| Crystal | Space group | Theory | Result |
|---|---|---|---|
| (0001)-oriented SrZnSi surface | P6_3/mmc | an ML model of the study of adsorption in HSE06 (starting from r2SCAN+rVV10's structures) | HSE06 adsorption energy of H2O -0.88 eV |
| Be16Zn4Ge5RuPt4Rh3 | P4/mmm | ML-DFT-r2SCAN | ρ(300 K) 16.5 uOhm cm |